Compound & Symmetry & Case & Functional & Remark & Result \\
\hline
monoclinic As$_2$Te$_3$ (100)/trigonal La$_2$O$_2$S (0001) junction & - & - & ML-r2SCAN+rVV10 with HSE06 band edges & - & valence offset (film less substrate) 0.8 eV \\
Ru$_2$P deposited on AlGaN$_2$ (10-10) & - & - & ML-r2SCAN with HSE06 band edges & this method failed a lab check & electron barrier 1.8 eV \\
Hf2AlCu5Ir3Pd & Cm & - & ML-PBEsol & - & shear modulus 68 GPa \\
a-Nb-Ge-Se (25 at.% Ge and 24 at.% Se, balance Nb) & - & - & ML-r2SCAN+rVV10 & a learned potential made the glass & Young's modulus 101 GPa \\
interface of GaAs with AlGaAs (Al fraction 0.25) on a (110) ZnSe substrate & - & - & ML-HSE06 + SOC & this method failed a lab check & hole barrier from the first layer into the second 0.1 eV \\
VSb$_2$O$_7$ & P2$_1$, no. 4 & - & ML-HSE06 & - & electronic permittivity 4.5 \\
HfFe$_4$C$_4$ & I4/m, no. 87 & (001)-oriented surface & ML-RPBE & - & adsorption energy of N by RPBE -0.5 eV \\
Y2SiMnO6 & P31 & - & ML-r2SCAN+U & - & electron effective mass 0.6 electron masses \\
ZnHf$_2$O$_5$ & P2$_1$/c, no. 14 & - & ML-HSE06 & - & estimated band gap 5.3 eV \\
ScInO$_3$ & P6$_3$/mmc, no. 194 & (0001)-oriented surface & ML-r2SCAN & - & ionization energy 6.6 eV \\
film of ζ-Fe2N-type W$_2$C (010) on stannite-type Cu$_2$CdSnTe$_4$ (101) & - & - & ML-r2SCAN+rVV10 & this method failed a lab check & work of separation 2.5 J/m² \\
interface of β-(Al$_{0.375}$Ga$_{0.625}$)$_2$O$_3$ with β-(Al$_{0.75}$In$_{0.25}$)$_2$O$_3$ on a (−201) β-Ga$_2$O$_3$ substrate & - & - & an ML model of a dielectric-dependent hybrid + SOC & this method failed a lab check & electron barrier from the first layer into the second 0.4 eV \\
amorphous Ge20In9Te63Se8 & - & - & ML-r2SCAN+rVV10 & a learned potential made the glass & density 5.5 g/cm³ \\
monolayer SnS2 on Sn(100) & - & - & ML-r2SCAN+rVV10 with HSE06 band edges & this method failed a lab check & electron barrier 0.2 eV \\
La$_2$DyMg$_3$In$_3$Co$_2$Ir$_4$ & P4mm, no. 99 & - & ML-r2SCAN & 4f levels left out & estimated band gap 0.0 eV \\
crystalline HfWC$_2$/amorphous HfO$_2$ & - & - & ML-r2SCAN & a learned potential made the glass & unrelaxed work of separation 2.1 J/m² \\
I41/amd TaBO4(110) on F-43m ZnTe(110) & - & - & ML-r2SCAN+rVV10 & this method failed a lab check & work of separation 0.4 J/m² \\
CuTi3B5 & #63 & (010) face & an ML model of the study of adsorption in HSE06+D4 (starting from r2SCAN's structures) & - & adsorption energy of O by HSE06+D4 -1.1 eV \\
NaTaO3/CaTiO3 on Ba0.5Sr0.5Zr0.5Ti0.5O3(001) & - & - & an ML model of a dielectric-dependent hybrid + SOC & this method failed a lab check & electron barrier from the first layer into the second -0.2 eV \\
Cs$_3$TaO$_4$ & Pnma, no. 62 & (100)-oriented surface & ML-r2SCAN+rVV10 & - & surface energy 0.4 J/m² \\
film of hexagonal InGaO$_3$ (11-20) on orthorhombic GeSe (100) & - & - & ML-r2SCAN+rVV10 & this method failed a lab check & work of separation 0.9 J/m² \\
FeRu & Pmma, no. 51 & V$_{\mathrm{Ru}}$ migration, path: the easiest & ML-r2SCAN on a learned potential's paths & - & migration barrier 2.0 eV \\
niobium monoxide-type NbO (110)/Ir (111) interface & - & - & ML-r2SCAN+rVV10 & this method failed a lab check & work of separation 4.0 J/m² \\
Rb$_2$PaSi$_3$O$_9$ & P6$_3$/m, no. 176 & (0001)-oriented surface & ML-r2SCAN & - & ionization energy 1.5 eV \\
TiAl-terminated antiperovskite-type Ti$_3$AlC (001)/TiAl (101) interface & - & - & ML-r2SCAN+rVV10 & this method failed a lab check & work of separation 3.0 J/m² \\
Mo$_2$PdW$_4$Te$_2$ & I4/mmm, no. 139 & - & ML-r2SCAN & - & bulk modulus 86 GPa \\
BaCa(CO3)2 & P21/m & N on O's site, in the growth that favours it most & ML-r2SCAN with HSE06 band edges & further charges may be stable & formation energy with Fermi level in mid gap 2.0 eV \\
CoBr$_2$·2H$_2$O & C2/m, no. 12 & - & ML-r2SCAN+U+rVV10 and PBEsol+U & - & electronic permittivity 3.5 \\
interface of AlGaSb (Al fraction 0.0625) with In$_{0.875}$Al$_{0.125}$As$_{0.375}$P$_{0.625}$ on a (001) In$_{0.375}$Al$_{0.625}$As substrate & - & - & ML-HSE06 + SOC & this method failed a lab check & electron barrier from the first layer into the second -0.5 eV \\
CsInO$_2$ & Pna2$_1$, no. 33 & (100)-oriented surface & ML-r2SCAN & - & ionization energy 3.9 eV \\
C16H16N2O2S2 & C2/c & - & ML-HSE06 & - & electronic permittivity 3.0 \\
Mg$_4$NiMn$_2$ & R-3m, no. 166 & - & ML-r2SCAN & - & shear modulus 32 GPa \\